Neural-network predictions for possibly hypothetical materials.

Within ML-r²SCAN+rVV10, orthorhombic Ca2SrTe3 (Immm, #71) (absolute temperature 300 K) is found to have an ω at 50% κph accumulation of 48.5 1/cm.
Within ML-r²SCAN+rVV10, monoclinic VFeAs2Se10 (Pm, #6) is found to have a formation enthalpy with spin-orbit coupling of -0.25 eV per atom.